Crystal  Space group  Method  Result
Cu2BiTaO6  C2/m  ML-DFT (r2SCAN)  ε_inf 6.2
Rb6Mn2SiO2F10  I4/mmm  ML-PBEsol+U  ε_inf 2.4
Na4WSe4S  R3  ML-hybrid DFT (HSE06)  ε_inf 4.6
YSbSn2As8Te6  P3  ML-DFT (r2SCAN)  high-frequency dielectric constant ε_∞ (r2SCAN) 14